Estimated by a model fitted to DFT

{"compound": "zinc blende BN", "system": "Cd diffusing interstitially, q = +2", "method": "surrogate HSE06", "migration barrier [eV]": 1.42}
{"compound": "bixbyite Sc₂O₃", "system": "migration of the Se_O–V_O pair, q = 0", "method": "ML-HSE06", "migration barrier [eV]": 3.25}
{"compound": "GaAs", "system": "Cu–Se defect pair (Cuᵢ–Se_As)", "method": "ML-HSE06", "association energy (Fermi energy at the valence band edge, positive = bound) [eV]": -0.3}
{"compound": "GaN", "system": "Ni–vacancy defect pair (Niᵢ–V_Ga)", "method": "estimated HSE06", "remark": "shallow levels aren't counted", "(+1/0) CTL above the VBM [eV]": 0.79}